Estimated by a model fitted to DFT

At the ML-estimated r²SCAN+rVV10 level, Pm-3m Fe4N(110) on P-3m1 Sb2Te(0001) shows an interface separation energy of 1.91 J m-2.

At the ML-estimated r²SCAN+rVV10 level, P-3m1 CaCd2P2(0001) on Pnma SrV2O6(100) shows an interface separation energy of 0.44 J m-2.